Machine-learning estimates for possibly hypothetical materials (not first-principles results):

Rb2Na3LiCd4F14 (R3); ML-HSE06; estimated minimum direct band gap: 6.1 eV